Output of a DFT surrogate for possibly hypothetical materials.

With ML-r²SCAN+rVV10, we obtain for MnI2F10 in P2/c a highest phonon frequency of 676 cm-1.

Calculations on ScBiO4 in P2/c with ML-r²SCAN yield a highest phonon frequency of 691 cm-1.

With ML-r²SCAN, we obtain for AlNaK2H6 in R-3m a highest phonon frequency of 1516 cm-1.

With ML-r²SCAN, we obtain for Sn4KCs3P4 in P6_3mc a highest phonon frequency of 333 cm-1.